Estimates for ideal, clean interfaces

## orthorhombic InS(010) on a wurtz-stannite Cu<sub>2</sub>HgSiS<sub>4</sub>(010) substrate
ML-estimated r2SCAN+rVV10 results
work of interfacial separation: 0.38 J/m^2

## F-43m AlSb(110) on P-62m NaO(10-10)
ML-estimated r2SCAN+rVV10 results
work of interfacial separation: 1.62 J/m^2

## cubic Co<sub>2</sub>MnSi(111) on a cubic NiAl(110) substrate
ML-estimated r2SCAN+rVV10 results
work of interfacial separation: 3.35 J/m^2

## hexagonal Tm(0001) on a cubic InSb(110) substrate
ML-estimated r2SCAN+rVV10 results
remark: this method failed a lab check: work of separation
work of interfacial separation: 2.12 J/m^2

## P63/mmc Lu(10-10) on I-42m Cu2HgGeS4(001)
ML-estimated r2SCAN+rVV10 results
remark: this method failed a lab check: work of separation
work of interfacial separation: 3.64 J/m^2

## hexagonal Tc(10-10) on a hexagonal NbSe<sub>2</sub>(0001) substrate
ML-estimated r2SCAN+rVV10 results
work of interfacial separation: 2.11 J/m^2

## cubic LaMg(100) on a rhombohedral CaCN<sub>2</sub>(01-12) substrate
ML-estimated r2SCAN+rVV10 results
remark: this method failed a lab check: work of separation
work of interfacial separation: 0.69 J/m^2

## rhombohedral Ni<sub>3</sub>S<sub>2</sub>(10-11) on a hexagonal VB<sub>2</sub>(10-11) substrate
ML-estimated r2SCAN+rVV10 results
work of interfacial separation: 2.05 J/m^2

## rhombohedral Y<sub>2</sub>C(0001) on a bcc Cs(110) substrate
ML-estimated r2SCAN+rVV10 results
work of interfacial separation: 0.5 J/m^2

## Aem2 Ta3S2(010) on Pbcm CaNb2O4(010)
ML-estimated r2SCAN+rVV10 results
remark: this method failed a lab check: work of separation
work of interfacial separation: 1.05 J/m^2

## Mo(110) in contact with andalusite-structured Al<sub>2</sub>SiO<sub>5</sub>(101)
ML-estimated r2SCAN+rVV10 results
remark: this method failed a lab check: a work of adhesion's change between two substrates
work of separation (WoS): 1.41 J/m^2

## Hf(0001) in contact with SiC(10−10) (4H type)
ML-estimated r2SCAN+rVV10 results
remark: this method failed its lab check
work of separation (WoS): 4.21 J/m^2

## C49 ZrSi<sub>2</sub>(010) on a rock-salt CdO(100) substrate
ML-estimated r2SCAN+rVV10 results
remark: this method failed a lab check: work of separation
work of interfacial separation: 2.67 J/m^2

## Td-WTe<sub>2</sub>(001) on a tetragonal GeO<sub>2</sub>(100) substrate
ML-estimated r2SCAN+rVV10 results
remark: this method failed a lab check: work of separation
work of interfacial separation: 0.27 J/m^2

## WC-type ZrTe(11-20) on a hexagonal Ru(10-10) substrate
ML-estimated r2SCAN+rVV10 results
work of interfacial separation: 3.13 J/m^2

## rutile RuO<sub>2</sub>(100) on a zinc-blende ZnTe(100) substrate
ML-estimated r2SCAN+rVV10 results
remark: this method failed a lab check: work of separation
work of interfacial separation: 0.77 J/m^2

## Ag(001) on Sn-ended Ti2SnC(0001) (211 MAX structure)
ML-estimated r2SCAN+rVV10 results
remark: this method has passed no lab check, and failed one on pairs that react
work of separation (WoS): 1.85 J/m^2

## CaCu5-type YCo<sub>5</sub>(11-21) on a hexagonal Tb(0001) substrate
ML-estimated r2SCAN+rVV10 results
work of interfacial separation: 3.73 J/m^2

## B2 TbMg(100) on a cubic Ag<sub>2</sub>O(100) substrate
ML-estimated r2SCAN+rVV10 results
remark: this method failed a lab check: work of separation
work of interfacial separation: 4.74 J/m^2

## Ca(001) in contact with TiAl-terminated antiperovskite-structured Ti<sub>3</sub>AlC(111)
ML-estimated r2SCAN+rVV10 results
remark: this method has passed no lab check, and failed one on pairs that react
work of separation (WoS): 1.81 J/m^2

## P213 PtAl(100) on Fm-3m Rh(100)
ML-estimated r2SCAN+rVV10 results
work of interfacial separation: 3.84 J/m^2

## C15 LuIr<sub>2</sub>(111) on a hexagonal SrAgP(10-10) substrate
ML-estimated r2SCAN+rVV10 results
remark: this method failed a lab check: work of separation
work of interfacial separation: 2.27 J/m^2

## Sr(001) in contact with rock salt-structured NaF(110)
ML-estimated r2SCAN+rVV10 results
remark: this method failed a lab check: a work of adhesion's change between two substrates
work of separation (WoS): 0.81 J/m^2

## η′-Cu<sub>6</sub>Sn<sub>5</sub>(100) on a fcc Cu(110) substrate
ML-estimated r2SCAN+rVV10 results
work of interfacial separation: 2.59 J/m^2

## trigonal HfTe<sub>2</sub>(0001) on a rhombohedral Ti<sub>5</sub>Al<sub>2</sub>C<sub>3</sub>(0001) substrate
ML-estimated r2SCAN+rVV10 results
work of interfacial separation: 1.89 J/m^2

## hexagonal Tc(10-10) on a rhombohedral NaNO<sub>3</sub>(10-14) substrate
ML-estimated r2SCAN+rVV10 results
remark: this method failed a lab check: work of separation
work of interfacial separation: 0.78 J/m^2

## hexagonal V<sub>2</sub>AlC(0001) on a hexagonal Hf<sub>5</sub>Si<sub>3</sub>(0001) substrate
ML-estimated r2SCAN+rVV10 results
work of interfacial separation: 4.62 J/m^2

## F-43m InAs(110) on I4/mmm Ba2ZnN2(001)
ML-estimated r2SCAN+rVV10 results
work of interfacial separation: 0.66 J/m^2

## P6222 TaGe2(0001) on Fd-3m ZnCr2O4(100)
ML-estimated r2SCAN+rVV10 results
remark: this method failed a lab check: work of separation
work of interfacial separation: 2.23 J/m^2

## Cu3Au(111) on Ni2Si(100) (Co2Si structure)
ML-estimated r2SCAN+rVV10 results
remark: this method has passed no lab check, and failed one on pairs that react
work of separation (WoS): 3 J/m^2

## hexagonal NbAu<sub>2</sub>(10-11) on an α-Al(100) substrate
ML-estimated r2SCAN+rVV10 results
work of interfacial separation: 3.04 J/m^2

## CoAl(110) on SiO2(0001) (quartz structure)
ML-estimated r2SCAN+rVV10 results
remark: this method failed a lab check: a work of adhesion's change between two substrates
work of separation (WoS): 0.24 J/m^2